All results below come from a machine-learned surrogate that estimates what the named method would give; none is a calculation or measurement. Some random noise has been added.

Estimated work of separation (relaxed, with the impurity staying on whichever surface gives the lower energy) for Ti(0001) deposited over 3.3 H atoms per square nanometre on bismite-type Bi2O3(-101) (remark: not checked against measurements) (ML-estimated r2SCAN): about 4.5 J/m².
The ML-estimated r2SCAN functional places the work of separation (relaxed, with the impurity staying on whichever surface gives the lower energy) for Pd(111) deposited over 2.9 atoms of O per square nanometre on rutile-type RuO2(100) (remark: not checked against measurements) at 1.4 J/m².
The ML-estimated r2SCAN result for the interfacial work of separation of Cr(110)/Ta-ended TaN(0001) (tungsten carbide structure) with a sheet density of 1.3e15 B atoms per cm² between film and substrate (remark: not checked against measurements) is 5.9 J/m2.
ML-estimated r2SCAN+rVV10 puts the impurity-modified work of separation for the interface between Hf(0001) and rock salt-type LiCl(001) containing 3.1e14 atoms/cm² of S (remark: this method failed a lab check: a work of adhesion's change between two substrates) at 0.3 J/m².
Our ML-estimated r2SCAN estimate of the relaxed work of separation (cost per unit area of detaching the film, with the impurity on the more favourable face) for the interface between Co(0001) and corundum-type In2O3(11-20) containing 3.6e14 atoms/cm² of Al (remark: not checked against measurements) is 1.5 J/m².
For reference, the ML-estimated r2SCAN+rVV10 work of adhesion (energy per area to part the interface into relaxed surfaces, leaving the impurity where the energy is lower) for Rh(111) on BeAl2O4(100) (olivine structure) with 5.2 atoms of Cl per square nanometre trapped beneath the film (remark: this method failed a lab check: a work of adhesion's change between two substrates) is about 0.7 J/m2.
With exchange and correlation described by ML-estimated r2SCAN+rVV10, the relaxed interfacial work of separation for rock salt-type TaN(001) covered first with an amount of Cl equivalent to 0.38 ML and then with Ni(001) (remark: this method has passed no lab check, and failed one on pairs that react) is 1.0 J/m2.
Going by ML-estimated r2SCAN, the work of separation for Pt(001) in contact with delafossite-type PtCoO2(11-20) across an interface containing 5.8 C atoms per square nanometre (remark: not checked against measurements) should be 1.5 J/m2.
The relaxed separation work (lower of the values for leaving the impurity on the film or on the substrate) for Sb(0001) bonded to orthorhombic perovskite-type LaGaO3(120) with F impurities at 6.1e14 cm⁻² in between (remark: this method failed a lab check: a work of adhesion's change between two substrates), according to ML-estimated r2SCAN+rVV10, is 1.0 J/m2.
Modelling the Cd(0001)-on-HfC(001) (rock salt structure) interface carrying 4.7 atoms/nm² of O (remark: not checked against measurements) with ML-estimated r2SCAN, one finds that the work of separation is about 1.2 J/m2.
Evaluating the relaxed work of separation (cost per unit area of detaching the film, with the impurity on the more favourable face) for TaN(10-10) (tungsten carbide structure) coated with Ag(001), with H impurities at 6.5e14 cm⁻² at the boundary (remark: this method has passed no lab check, and failed one on pairs that react) with ML-estimated r2SCAN+rVV10 gives 0.87 J/m².
